Estimated by a model fitted to DFT

Within surrogate r2SCAN+rVV10, orthorhombic Au2O3(110) covered by rhombohedral Bi3Se4(0001) (remark: this method failed a lab check: work of separation) is found to have a work per unit area to separate the interface into two free surfaces of 1.65 J m-2. Within surrogate r2SCAN+rVV10, Pm-3m ZrIr3(111) on P63/mmc Ta4AlC3(0001) is found to have a work per unit area to separate the interface into two free surfaces of 5.54 J m-2. Within surrogate r2SCAN+rVV10, cubic YB6(110) covered by hexagonal Pd2Si(10-10) is found to have a work per unit area to separate the interface into two free surfaces of 2.52 J m-2. trigonal Ta2N(10-10) covered by rhombohedral Y2C(10-14) was studied in surrogate r2SCAN+rVV10, where its work per unit area to separate the interface into two free surfaces equals 3.94 J m-2. orthorhombic YGe3(010) covered by tetragonal In(001) was studied in surrogate r2SCAN+rVV10, where its work per unit area to separate the interface into two free surfaces equals 1.63 J m-2. Within surrogate r2SCAN+rVV10, tetragonal TaAs(001) covered by orthorhombic Ni2Si(101) is found to have a work per unit area to separate the interface into two free surfaces of 4.67 J m-2. orthorhombic Ca2SiO4(100) covered by orthorhombic InPO4(010) was studied in surrogate r2SCAN+rVV10, where its work per unit area to separate the interface into two free surfaces equals 0.84 J m-2. Within surrogate r2SCAN+rVV10, hexagonal TiB2(0001) covered by orthorhombic Pd2B(110) is found to have a work per unit area to separate the interface into two free surfaces of 4.31 J m-2.